Estimates, from a fitted model

Columns: ML-estimated transverse sound velocity [km/s]; ML-estimated volume per atom [Å³]; ML-estimated Debye characteristic temperature [K]
Zr0.08Re0.92 2.63 15.32 341
Be0.92F0.08 7.6 8.37 1128
FeSbW 2.70 16.22 343
Nb3Ni (Pm-3n) 3.05 16.28 361
Ti2AlC0.7N0.3 5.4 13.58 703
GePbSe3 1.53 27.3 165
Al1.85B0.15O3 5.4 10.50 808
Zr1.12Ir0.686Gd0.294Sb0.9 2.35 21.0 256
CuGeSb2 (I-42d) 2.00 26.0 233
LuCo0.13Ni0.87Sb 2.57 20.1 311
Mg2.99Zr0.01Sb1.5Bi0.5 1.82 26.5 205
Na0.3Cs0.7F 1.69 22.3 207
Ba6O8Pd 2.45 18.52 288
Zn3AlC2 3.92 11.83 523
beryllium ferrite 4.39 9.59 658
Ag2Se0.9S0.1 1.19 20.3 147
F2 1.38 15.15 157
Be3Al6B4S18 3.95 17.53 467
Na2Cd5Sb4 (Cmcm) 1.39 28.0 151
Sm3Ge0.02Si1.98Ir2 2.19 20.6 254
LaPdZnAs2 2.30 20.4 265
In6NiTe2 1.71 25.5 176
Mg2.98Y0.02Sb2 1.97 26.3 226
SiPPd2 2.41 14.81 266
Zr1.0304Al0.0896Rh0.98Ge0.9 3.03 16.61 347
Ba0.92Ni4Cd6.74Ge5.26 2.21 18.60 267
NdVPO 3.01 15.86 353
As11S3 1.72 24.1 191
ZrScFe 2.38 19.12 303
La3MgGaS7 2.56 23.0 291
AlCdCuSe3 2.07 23.5 229
Cu3Ga0.08Ge0.92 2.35 12.61 338